A fitted model's guesses for real and hypothetical materials (not first-principles results)

crystal	space group	case	functional	remark	result
RbAuI₆	#2	-	ML-HSE	-	predicted band-gap energy 1.42 eV
Li₆Pt₅As	#12	-	ML-r²SCAN	-	r2SCAN plasma frequency 4.53 eV
AgTaO₃	#79	-	ML-GGA-PBEsol	-	bulk modulus B 128 GPa
Y₀.₇Hf₀.₃O₁.₆₅/single-layer molybdenum disulfide gate stack	-	-	ML-r2SCAN with hybrid band edges	a learned potential made the glass; this method failed a lab check	conduction band offset (Y₀.₇Hf₀.₃O₁.₆₅ relative to MoS₂) 3.33 eV
CsLiNpSe₃	#63	-	ML-r2SCAN+rVV10	-	E_f -1.64 eV/atom
Y₂In₅B₄	#69	(011) slab	ML-r²SCAN	-	surface energy σ 0.76 J m⁻²
FeTaO₄	#12	evaluated at temperature T = 300 K	ML-r2SCAN+U	-	κL (isotopically pure) 9.7 W m-1 K-1
Sb₂O₂Te	#139	-	ML-r2SCAN+rVV10	-	predicted band-gap energy 0.00 eV
HfAu₂Zn	#194	-	ML-r²SCAN	-	bulk modulus B 153 GPa
ordered KBa₀.₅Sr₀.₅YGa₂O₆	#11	-	ML-r²SCAN	-	electron effective mass 0.45 m0
LaY₀.₇₅Ga₀.₂₅O₃/K₀.₅Na₀.₅Nb₀.₅Sb₀.₅O₃ heterostructure, pseudomorphic on KTaO₃(001)	-	-	an ML model of a dielectric-dependent hybrid + SOC	this method failed a lab check	VBM of LaGa₀.₂₅Y₀.₇₅O₃ relative to K₀.₅Na₀.₅Nb₀.₅Sb₀.₅O₃ 0.30 eV
Pr₂YScO₆	#51	(001) slab, from the bulk band edges	ML-r²SCAN	4f levels left out	ionization potential (IP) 5.38 eV
amorphous Ni61B39 oxide	-	-	ML-r²SCAN	a learned potential made the glass	static dielectric constant ε0 8.4
Ca in the Cu matrix (T = 450 K)	-	-	ML-r²SCAN	-	GB segregation free energy -1.41 eV
Ag4Hg3Ge2S9	Cm	-	ML-HSE	-	predicted band-gap energy 1.25 eV
a-SiO₂/a-HfO₂ heterostructure with a ternary oxide interlayer of 75 cation% Ti and 25 cation% P	-	-	ML-r²SCAN	a learned potential made the glass; this method failed a lab check; the HfO2 is largely crystalline	threshold voltage shift ΔVth -0.207 V
ordered CaTe₀.₂S₀.₈	#12	antisite S on the Te sublattice (STe), optimal growth conditions for forming the defect	ML-r2SCAN with HSE06 band edges	further charges may be stable	midgap formation energy -0.20 eV
platinum (100) (Fm3̄m) on bismuth oxyselenide (112) (I4/mmm), lattice match 3	-	-	ML-r2SCAN+rVV10	this method failed a lab check	work per unit area to separate the interface into two free surfaces 1.82 J m⁻²
CaRhCoF₆	#5	-	ML-r2SCAN+U	-	modulus of rigidity 24.4 GPa
Ta₄NbNiN₅	#2	(001) slab	ML-r²SCAN	-	surface energy σ 1.80 J m⁻²
Sc₆PdTe₅	#12	-	ML-r2SCAN+rVV10	-	E_f -1.27 eV/atom
Zn₃(PO₄)₂	#199	-	ML-r²SCAN	-	mh 6.6 m0
CuGaS₂	#122	Co at the Cu position (CoCu)	ML-r2SCAN with HSE06 band edges	further charges may be stable	(+1/0) level relative to the valence band maximum 1.22 eV
Zn₄Si₂Ag₂O₉	#4	antisite Si on the Zn sublattice (SiZn), optimal growth conditions for forming the defect	ML-r2SCAN with HSE06 band edges	further charges may be stable	midgap formation energy 2.44 eV